Formula  Symmetry  Method  Birefringence at 589 nm
Cs₄Sr₃Cl₁₀  I4/mmm, No. 139  ML-r²SCAN+rVV10 shifted to the HSE06 gap  0.0033
Cu₃TaTe₄  Fmm2, No. 42  ML-r²SCAN shifted to the HSE06 gap  0.28
CsRb(SH)₂  I4/m, No. 87  ML-r²SCAN+rVV10 shifted to the HSE06 gap  0.0185
Ba3Nb5O14N  P1  ML-r²SCAN shifted to the HSE06 gap  0.108
CsRbCaGeP₄S₁₂  P1̄, No. 2  ML-r²SCAN+rVV10 shifted to the HSE06 gap  0.179
SrGdAuTe₃  Cmcm, No. 63  ML-r²SCAN+rVV10 shifted to the HSE06 gap  0.200
Zn₆Te₃SeS₂  C2/m, No. 12  ML-r²SCAN+rVV10 shifted to the HSE06 gap  0.070
CsPu(SO₄)₂  P2₁/c, No. 14  ML-r²SCAN shifted to the HSE06 gap  0.0194
GdV₃O₉  P2₁/m, No. 11  ML-r²SCAN shifted to the HSE06 gap  0.125
Na3LuI6  C2  ML-r²SCAN+rVV10 shifted to the HSE06 gap  0.0124
AgMgAlF₆  P3̄1c, No. 163  ML-r²SCAN shifted to the HSE06 gap  0.0063
Si₁₃F₄₂  Pm, No. 6  an ML model of an independent-particle absorption spectrum (r²SCAN, shifted to HSE06's gap)  0.0194
Ca₃CrFe₂O₈  P2₁, No. 4  ML-r²SCAN+U shifted to the HSE06 gap  0.248
InNpBr6  Cc  ML-r²SCAN+rVV10 shifted to the HSE06 gap  0.115
Bi₃InO₆  R3̄, No. 148  ML-r²SCAN+rVV10 shifted to the HSE06 gap  0.076
Na₂K₂RhO₄  C2/m, No. 12  ML-r²SCAN shifted to the HSE06 gap  0.98